Surrogate-model predictions

## alpha-quartz SiO2, Fe_i-Sn_Si associate
surrogate HSE06 results
remark: shallow levels aren't counted
transition level below conduction band (+2/+1): 6.35 eV

## beta-Ga2O3, N_i-Sn_Ga associate
ML-predicted HSE06 results
remark: shallow levels aren't counted
transition level below conduction band (+1/0): 1.97 eV

## sinoite (Si2N2O), V_N-La_Si associate
estimated HSE06 results
remark: shallow levels aren't counted
transition level below conduction band (0/-1): 2.46 eV

## ZrHfO4 in Pc, No. 7, Ti_Hf-P_O associate, atomically ordered alloy
ML-predicted HSE06 results
remark: shallow levels aren't counted
transition level below conduction band (-2/-3): 0.28 eV

## m-ZrO2, O_i-N_i associate
ML-estimated HSE06 results
remark: shallow levels aren't counted
transition level below conduction band (+3/+2): 4.02 eV

## alpha-Ge, O_i-C_i associate
ML-HSE06 results
remark: shallow levels aren't counted
transition level below conduction band (+1/0): 0.65 eV